Estimates, from a fitted model

For each compound: ML-estimated temperature of fusion [K]; ML-estimated highest phonon frequency [cm⁻¹]; ML-estimated Debye temperature [K]
Fe2Rh, 1688 262 374
SmPrSn, 1880 154 218
N24Si136, 1335 694 587
Cu15Ge4, 1050 243 329
TeHg2, 649 152 120
Cd2CO4, 1446 1478 320
SbPt3, 1454 181 206
ZnZr3 [P4/mmm], 1555 238 318
SrCaF4, 1548 352 420
Nb1.36Mn1.64, 1827 307 407
Cs8Te3PdCl24, 775 318 133
Na13SnSbTe10, 920 218 163
Ti2Ni7, 1608 283 457
HfTiGe, 2272 300 346
Cl2Ni5O12Se4, 1219 795 358
Cl2SO4, 260 1269 192
CaAl3, 1258 325 462
O22Si3Y8Zr2, 2280 963 517
TbVSi, 2016 331 333
CuFeCl4 [P-42c], 590 359 195
PbBr4 (lead tetrabromide), 394 225 102
Pr4YCrO9, 2379 658 423
SrCoSn2O6, 1889 725 437
Tb2Mg3In6Ni2, 1159 263 260